Learned estimates of DFT results for possibly hypothetical materials (not simulated directly)

## Ca1 Mg6 Pt1 [P4/mmm, No. 123]
ML-DFT-r2SCAN results
ωp: 5.61 eV

## amorphous Si0.62N0.38 (2.342 g/cm3)
ML-r2SCAN+rVV10 results
remark: a learned potential made the glass
modulus of elasticity: 145 GPa

## In(101)/K-terminated KMgF3(001)
ML-r2SCAN+rVV10 with HSE06 band edges results
Schottky barrier to the conduction band: 4.47 eV

## amorphous La0.3Si0.24Ti0.24Nb0.22O1.96
ML-r2SCAN+rVV10 results
remark: a learned potential made the glass
modulus of elasticity: 83 GPa

## Ga1 Rh1 Zn2 [P4/mmm, No. 123]
ML-DFT-r2SCAN results
elastic shear modulus: 48.2 GPa

## film of P6/mmm YGa2(10-11) on P-3m1 CaZn2As2(10-11)
ML-r2SCAN+rVV10 with HSE06 band edges results
remark: this method failed a lab check
Schottky barrier to the conduction band: 0.83 eV

## Bi2 O7 V2 [Fd-3m, No. 227]
ML-r2SCAN+U results
remark: without LO-TO splitting
ω_max(Γ): 693 cm-1

## Na2SiTeS6 [P-31c], (0001) surface, from the bulk band edges
ML-DFT-r2SCAN results
ionization potential: 6.02 eV